crystal; theory; minimum atom–atom distance between film and substrate [Å]
Pm-3m NdHg(100) on Fd-3m LiGa(110); ML-r2SCAN+rVV10; 2.89
YTaO4(001) with a KPrO2(0001) overlayer; ML-r2SCAN+rVV10; 2.90
PbSe(111) with a Mo5Ge3(101) overlayer; ML-r2SCAN+rVV10; 2.54
Y2SiO5(20-1) with an Ag2ZnSnS4(001) overlayer; ML-r2SCAN+rVV10; 2.18
ZnWO4(110) with a GaSb(110) overlayer; ML-r2SCAN+rVV10; 1.94
NbIr3(111) with a NbIr3(110) overlayer; ML-r2SCAN+rVV10; 2.67
Pbam Bi2Al4O9(001) on Fm-3m PbS(100); ML-r2SCAN+rVV10; 2.49
In2Se3(10-10) with a TbZn(110) overlayer; ML-r2SCAN+rVV10; 2.61
KNdS2(10-14) with a Pt(110) overlayer; ML-r2SCAN+rVV10; 2.29
IrF3(01-12) with a HfS2(0001) overlayer; ML-r2SCAN+rVV10; 2.38
Pnma BaI2(001) on Fm-3m GeTe(110), fit 2; ML-r2SCAN+rVV10; 3.23
Fm-3m CoSi2(111) on P-3c1 Mg4Nb2O9(0001); ML-r2SCAN+rVV10; 2.30
I4/mmm In(101) on Ia-3 Dy2O3(110); ML-r2SCAN+rVV10; 2.21
Im-3m Li(110) on P-3m1 La2O2S(01-11); ML-r2SCAN+rVV10; 1.87
P63/mmc AlTi4N3(0001) on F-43m SiC(110); ML-r2SCAN+rVV10; 2.13
PbSe(100) with a Ti4O5(100) overlayer; ML-r2SCAN+rVV10; 2.57
AgGaS2(110) with a Ta2N(10-10) overlayer; ML-r2SCAN+rVV10; 2.27
R-3m TlErS2(0001) on C2/m CuNbO3(110); ML-r2SCAN+rVV10; 2.71
monoclinic HfO2(10-1) with a LaBi(100) overlayer; ML-r2SCAN+rVV10; 2.35
hexagonal MoS2(0001) with a NaHF2(01-12) overlayer; ML-r2SCAN+rVV10; 3.01
P-6m2 MoC(11-20) on Fd-3m LaNi2(100); ML-r2SCAN+rVV10; 1.89
Ti3AlC2(0001) with a Li(111) overlayer; ML-r2SCAN+rVV10; 2.76
BiNbO4(110) with a Ti3Al(10-10) overlayer, fit 3; ML-r2SCAN+rVV10; 1.88
Cd(0001) with a Pd2Si(0001) overlayer; ML-r2SCAN+rVV10; 2.70
CaIn2P2(10-10) with a TaSi2(0001) overlayer; ML-r2SCAN+rVV10; 2.46
Na2HgO2(001) with a ZrW2(100) overlayer; ML-r2SCAN+rVV10; 1.94
CsO(010) with a Li2O(111) overlayer; ML-r2SCAN+rVV10; 2.01
P21/c Co2Al9(001) on P63mc BeO(10-10), fit 2; ML-r2SCAN+rVV10; 1.93
Fm-3m HfN(100) on I-42d SrGeN2(110); ML-r2SCAN+rVV10; 2.06
Fm-3m Al(100) on I4/mcm AgAuF4(100); ML-r2SCAN+rVV10; 1.72
P-3m1 La2O3(0001) on P3121 GeO2(01-11), fit 2; ML-r2SCAN+rVV10; 1.74
SnSb2Te4(0001) with a GeS(100) overlayer; ML-r2SCAN+rVV10; 3.54